| crystal | symmetry | method | shear modulus [GPa] |
|---|---|---|---|
| monetite (dicalcium phosphate) | P1 | ML-r2SCAN meta-GGA | 40.1 |